Provenance: each value below was estimated by a machine-learned model emulating the named method, and none was calculated or measured. Some random noise has been added.

In the ML-estimated r2SCAN description of a layer of NiAl(110) on a substrate of Si-ended FeSi-type CoSi(111) with 3.0e14 Cl atoms per square centimetre sandwiched between them (remark: not checked against measurements), the interfacial work of separation is 0.9 J/m2.
With the ML-estimated r2SCAN functional, the bulk-to-interface transfer energy (dopant energy at the best interface site minus that in the semiconductor) for the Hf_i defect at an interface site in the Zr2Si (relaxed from COD 2310931)/SiGe(110) stack (remark: an idealized interface) works out to about -2.28 eV.
In this work, the interface segregation energy for one As atom in place of a host Si atom in the interfacial region of VGe2/Si(001) (remark: an idealized interface) at the ML-estimated r2SCAN level is -0.90 eV.
Based on ML-estimated HSE06, the binding energy (neutral pair relative to its separate neutral parts, positive if bound) for a complex of one Pd atom in place of a host Ge atom and Ca at a site normally held by Ge at nearest-neighbour separation in SiGe is estimated at 1.1 eV.
Within ML-estimated HSE06, the pairwise binding energy for H substituting for Si with Nb at a site normally held by Ge as its nearest neighbour in SiGe (F-43m) (remark: all defects neutral) comes to 2.83 eV.
Using ML-estimated r2SCAN, we find that the segregation energy (best interface site versus semiconductor bulk, negative values favour pile-up) for the W interstitial placed at the PtAl2-on-Si(110) interface (remark: an idealized interface) is -3.17 eV.
The ML-estimated HSE06 value of the pairwise binding energy for the Cl-on-N substitution immediately neighbouring the Cl-on-N substitution in cubic BN (remark: all defects neutral) is 0.3 eV.
